{"compound": "amorphous S0.82As0.18", "method": "an ML model of a learned potential", "mass density ρ_m [g/cm³]": 2.40}
{"compound": "BaGa2O4", "space_group": "I-42d", "method": "ML-r²SCAN", "effective mass of holes [m_e]": 7.1}
{"compound": "Zn2FeSb3O11", "space_group": "P-1", "method": "ML-r2SCAN+U", "effective mass of holes [m_e]": 6.8}
{"compound": "NaCo7F16", "space_group": "Pmm2", "method": "ML-r2SCAN+U", "estimated E_gap [eV]": 1.67}
{"compound": "amorphous Hf0.79Y0.12Si0.09Ox", "method": "ML-r2SCAN+rVV10", "remark": "a learned potential made the glass", "modulus of elasticity [GPa]": 139}
{"compound": "Ag(100)/ZnSnP2(110) stack, coincidence cell 4", "method": "ML-r2SCAN+rVV10 with HSE06 band edges", "remark": "this method failed a lab check", "n-type SBH [eV]": 0.97}
{"compound": "SrIrSn3", "space_group": "I4mm", "method": "ML-r²SCAN", "electrical resistivity at 300 K [μΩ-cm]": 29.0}
{"compound": "amorphous Ni74Pb16B10", "method": "ML-r²SCAN", "remark": "a learned potential made the glass", "material density [g/cm³]": 9.77}
{"compound": "Li2Ca3CdHgP4", "space_group": "P63/m", "method": "ML-HSE06", "estimated E_gap [eV]": 1.52}
{"compound": "HgSe", "space_group": "P3221", "system": "hydrogen in an interstitial position", "method": "an ML model of the study of a defect (r2SCAN, against HSE06's band edges)", "remark": "further charges may be stable", "formation energy of the defect with the Fermi level at mid-gap, under growth conditions that favour it [eV]": 1.15}
{"compound": "Be7SiN6", "space_group": "C222", "system": "native nitrogen interstitial, under the most favorable growth conditions for the defect", "method": "ML-r2SCAN+rVV10 with HSE06 band edges", "remark": "further charges may be stable", "defect formation energy with E_F halfway between the VBM and CBM [eV]": 5.78}
{"compound": "Sc6Au5", "space_group": "Immm", "method": "ML-r²SCAN", "estimated E_gap [eV]": 0.00}
{"compound": "KPd2As2", "space_group": "I4/mmm", "method": "ML-r²SCAN", "electrical resistivity at 300 K [μΩ-cm]": 34.5}
{"compound": "Pb5Ac2Se8", "space_group": "Cc", "method": "ML-r2SCAN+rVV10", "shear elastic modulus [GPa]": 22.0}
{"compound": "TiAl(101) in contact with BaSO4(001)", "method": "ML-r2SCAN+rVV10 with HSE06 band edges", "n-type SBH [eV]": 3.00}
{"compound": "Ca3B2N4", "space_group": "Pnnm", "system": "silicon-on-nitrogen substitution", "method": "ML-r2SCAN with HSE06 band edges", "remark": "further charges may be stable", "ε(-1/0) − E_v [eV]": 1.97}